* Ti4ZnN3 [P63/mmc]: ML-r2SCAN width of hyperbolic range 0.000 eV
* CaPtRh2O6 [Cmmm]: ML-r2SCAN+rVV10 width of hyperbolic range 0.012 eV
* Mg20MnInAgGe [I4/mmm]: ML-r2SCAN width of hyperbolic range 0.000 eV
* CoOs3Si4 [R3]: ML-r2SCAN width of hyperbolic range 0.000 eV
* LaFrGa6 [P6/mmm]: ML-r2SCAN width of hyperbolic range 0.000 eV
* SnIrS4 [Immm]: ML-r2SCAN+rVV10 width of hyperbolic range 0.000 eV
* Ba3Li2Si4Ag5 [P4/mmm]: ML-r2SCAN width of hyperbolic range 0.000 eV
* INi4Ge6 [I-42m]: ML-r2SCAN width of hyperbolic range 0.000 eV
* Ba2Ag3In2 [Cmcm]: ML-r2SCAN width of hyperbolic range 0.000 eV
* SnNi6Ga2 [Immm]: ML-r2SCAN width of hyperbolic range 0.000 eV
* Sm4AuIn3 [P4/mmm]: ML-r2SCAN width of hyperbolic range 0.000 eV
* Zr5Pb3S [P63/mcm]: ML-r2SCAN width of hyperbolic range 0.000 eV
* Zr9Zn12Sn4Ge2 [C2/m]: ML-r2SCAN width of hyperbolic range 0.000 eV
* La2Ni3Au [Fmmm]: ML-r2SCAN width of hyperbolic range 0.000 eV
* CuAu5 [Cmmm]: ML-r2SCAN width of hyperbolic range 0.000 eV
* Sr4AuIn3 [P4/mmm]: ML-r2SCAN width of hyperbolic range 0.000 eV
* ScZrSeS [R3m]: ML-r2SCAN width of hyperbolic range 0.000 eV
* YZr6Al5 [Immm]: ML-r2SCAN width of hyperbolic range 0.000 eV
* Co2AlGa [P4/mmm]: ML-r2SCAN width of hyperbolic range 0.000 eV
* NbScSb [Pmmn]: ML-r2SCAN width of hyperbolic range 0.000 eV
* AlGe2 [Cmcm]: ML-r2SCAN width of hyperbolic range 0.615 eV
* BiHfTeSe [Pmna]: ML-r2SCAN+rVV10 width of hyperbolic range 0.096 eV
* ThRh4Si4 [I41/acd]: ML-r2SCAN width of hyperbolic range 0.000 eV
* Ti4PBi3 [P63/mmc]: ML-r2SCAN width of hyperbolic range 0.000 eV